Surrogate-model predictions

Compound & Method & Remark & Work of separation [J/m²] \\
\hline
β-W(100) on top of CuAlTe2(110) & ML-estimated r²SCAN+rVV10 & this method failed a lab check: work of separation & 2.46 \\
PtSi(101) on top of NbSi2(0001) & ML-estimated r²SCAN+rVV10 & - & 3.42 \\
Pnma ZrGe(110) on Cmme Pb2OClF(010) & ML-estimated r²SCAN+rVV10 & this method failed a lab check: work of separation & 0.78 \\
CoGa(110) on top of Cr(100) & ML-estimated r²SCAN+rVV10 & - & 3.34 \\
ZrB2(10-11) on top of HfB2(0001) & ML-estimated r²SCAN+rVV10 & - & 4.66 \\
P6/mmm MgB2(10-10) on Fd-3m ZrW2(111) & ML-estimated r²SCAN+rVV10 & - & 5.82 \\
Ni(100) on top of Bi4Si3O12(100) & ML-estimated r²SCAN+rVV10 & this method failed a lab check: work of separation & 1.54 \\
YCu5(0001) on top of PdSe2(001) & ML-estimated r²SCAN+rVV10 & this method failed a lab check: work of separation & 1.96 \\